Values estimated by a neural network for materials that may not exist (not calculations):

ML-r²SCAN with HSE06's shift predicts that melt-quenched amorphous S₂₄Si₄₅Te₃₁ (remark: a learned potential made the glass; this method failed a lab check) has a predicted Tauc gap of 1.5 eV. ML-HSE predicts that the point defect W_{Te} in Nb₂Te₉ in #2 (remark: further charges may be stable) has a (1-/0) CTL above the VBM of 0.7 eV. ML-r²SCAN+rVV10 with HSE06 band edges gives CuZn(110) on a scheelite-structured LiYF₄(112) substrate an n-type SBH of 4.1 eV. ML-r²SCAN predicts that the neutral point defect Vac_{O} in Bi₄O₈Ti in #12 (O-rich growth conditions) has a formation enthalpy of 3.2 eV. ML-HSE predicts that Ge₆Se₈Sn in #148 has a predicted E_gap of 0.5 eV. ML-r²SCAN predicts that Ca and Sc on each other's sites in Sc2Ca in P63/mmc (charge: 0) has an energy cost of swapping two nearby atoms of 0.6 eV. ML-r²SCAN predicts that a-Al₁₁Co₁₀Fe₇₉ (remark: a learned potential made the glass) has a formation energy E_f of 0.0 eV per atom. ML-r²SCAN+rVV10 predicts that amorphous Sc79Ta21 oxide (remark: a learned potential made the glass) has a formation energy E_f of -3.6 eV per atom. ML-r²SCAN+rVV10 predicts that Mg(0001) on BeAl2O4(100) (olivine structure) (remark: this method failed a lab check) has a work of separation (WoS) of 1.4 J m⁻². ML-r²SCAN with HSE06 band edges predicts that a vanadium atom occupying a Tb lattice site in BrC₂O₄Tb in #123 (remark: further charges may be stable; 4f levels left out) has a (0/1+) CTL above the VBM of 0.7 eV. ML-r²SCAN+rVV10 gives S₄Sr₂Th in #76 a hole effective mass mp* of 2.9 m0. ML-r²SCAN+rVV10 predicts that Po₂SrTl₂(0001) in #166 has a surface energy per unit area of 0.2 J m⁻². ML-r²SCAN predicts that the neutral point defect Vac_{Y} in Ge₅TiTl₃Y in #40 (Y-rich growth conditions) has a formation enthalpy of 3.9 eV. ML-r²SCAN predicts that the (001) surface of SrBaAuSb in P4/nmm has an IP of 3.2 eV. ML-r²SCAN+rVV10 predicts that Ag(001) on a zabuyelite-structured Li₂CO₃(001) substrate (remark: this method failed a lab check) has a work of separation (WoS) of 0.4 J m⁻². an ML model of a learned potential predicts that melt-quenched amorphous Si₀.₆₆Ta₀.₃₁Al₀.₀₃OxNy (N/(N+O) = 0.21) has a mass density ρm of 4.1 g/cm^3.